Estimates, from a fitted model

Columns: ML-estimated lattice part of the thermal conductivity [W/(m K)]; ML-estimated shear modulus μ [GPa]
BiNbNi, 4.00 46
CuGa3, 1.98 39
RbLu2Ag3Te5, 0.62 17
YbMg2As2, 3.98 39
AlTe3Sn (space group R-3), 1.08 14
SiBiSe3, 1.28 16
Si0.99Ti0.02Te0.85Se0.15, 2.11 19
EuZn2Bi2, 1.92 19
Re0.98W0.02B2, 63 280
EuAgPb, 1.46 25
Ag2HgGeTe4, 0.400 14
Ta0.81CoBi0.1Sb0.9, 2.79 73
Eu0.96Nd0.04Rh1.95As2, 3.70 42
Ca5In2As6, 1.46 30
Nb0.8Fe0.08Co0.92Sb, 3.16 71
dysprosium monoselenide, 15.6 36
TiSn3, 2.37 38
Sn0.09Pb0.91S, 1.11 28
NdAg0.6Cu3.4As2, 1.51 36
Cu0.01Bi2Se0.75S2.25, 0.93 19
CaBe2Sb2, 7.5 32
Zn2AlPt, 3.69 58
HfGeP2 (space group Fm-3m), 7.5 63
Gd3Ag4Ga4, 2.24 38